rhombohedral SrAg2Ga in No. 166; ML-r2SCAN; lattice vibrational free energy at 600 K -234 meV atom⁻¹
tetragonal CsClO4 in No. 88; ML-r2SCAN; lattice vibrational free energy at 600 K -85 meV atom⁻¹